Estimated by a model fitted to DFT

compound & space group & case & functional & remark & result \\
\hline
bulk 2H-MoS2 & - & Zn_Mo-H_i complex & surrogate HSE06 & shallow levels aren't counted & transition level above valence band (-1/-2) 1.07 eV \\
β-Si3N4 & - & complex of lanthanum replacing a silicon atom and silicon on the nitrogen site & ML-predicted HSE06 & - & stabilization energy of the pair in La_Si(0) + Si_N(+1) → La_Si–Si_N(+1) 2.19 eV \\
anatase TiO2 & I41/amd & nearest-neighbour pair of Y at a site normally held by Ti and the C_i defect & ML-predicted HSE06 & shallow levels aren't counted & location of ε(0/-1) above the valence band edge 3.51 eV \\
wurtzite AlN & - & nearest-neighbour pair of one Sr atom in place of a host Al atom and interstitial Al & ML-predicted HSE06 & - & binding energy associated with Sr_Al(-1) + Al_i(+1) → Sr_Al–Al_i(0) 1.13 eV \\
Hf0.5Zr0.5O2 in hafnia's polar orthorhombic form, with Hf and Zr in alternate (001) planes & - & Sb substituting for Zr paired with a W atom occupying a Hf site & surrogate HSE06 & - & binding energy associated with Sb_Zr(+1) + W_Hf(0) → Sb_Zr–W_Hf(+1) 0.17 eV \\
monoclinic HfO2 & P21/c & 1NN complex of the K interstitial with C at a site normally held by Hf & surrogate HSE06 & - & binding energy of the pair in charge state +3 0.81 eV \\
monoclinic ZrO2 & - & Sn on Zr's site next to interstitial F & ML-HSE06 & - & binding energy (positive if they attract) (Sn_Zr(0) + F_i(+1) → Sn_Zr–F_i(+1)) 0.12 eV \\
InGaZnO4 & P2/m & B_In-Sr_In complex, an ordered alloy & ML-HSE06 & shallow levels aren't counted & ε(+2/+1) referenced to the valence band edge 0.03 eV \\
SiC & P63mc & vacancy-mediated nickel diffusion, 4H, on C's site, paired with a vacancy of C, charge 0 & ML-estimated r2SCAN & - & migration barrier 4.33 eV \\
zinc-blende GaP & - & W_Ga-V_P complex & surrogate HSE06 & - & defect-pair binding energy for W_Ga(+2) + v_P(+1) → W_Ga–v_P(+3) -0.06 eV \\
α-Al2O3 & - & interstitial Ru atom [0] & estimated HSE06 & - & migration barrier 2.44 eV \\
zinc-blende ZnSe & - & -2 state of Ta_Zn with a neighbouring V_Zn & surrogate r2SCAN & - & long-range migration barrier 1.63 eV \\
zinc-blende GaAs & - & nearest-neighbor pair of a C interstitial and K replacing a Ga atom & surrogate HSE06 & shallow levels aren't counted & 0/-1 thermodynamic level (from VBM) 0.77 eV \\
C-type Y2O3 & - & In on Y's site next to N on O's site & ML-estimated HSE06 & - & E_B (neutral) 0.41 eV \\
bulk 2H-WS2 & - & one H atom in an interstitial position next to substitutional Mg on the W site & ML-HSE06 & - & equilibrium binding energy at mid-gap 1.84 eV \\
InP & F-43m & interstitial Mo diffusion, zinc-blende, charge +1 & ML-predicted HSE06 & - & activation energy for migration 1.09 eV \\